Within ML-r2SCAN, Cs₂Pt(CN)₄ (space group I4̄, No. 82) is found to have an average sound velocity of 1.3 km s⁻¹.
the scandium zinc arsenide Sc₃ZnAs (space group R3̄c, No. 167) was studied in ML-r2SCAN, where its average sound velocity equals 3.6 km s⁻¹.